Machine-learning estimates for real and hypothetical materials:

At the ML-r2SCAN+rVV10 level, the AlF3 (10−10)/Ga (010) interface (remark: this method failed a lab check) shows a work of separation of 0.20 J/m².
According to ML-DFT (r2SCAN), Cu3RhAu in P63/mmc, No. 194 has a mean linear thermal expansion at 300 K of 13.7 ppm/K.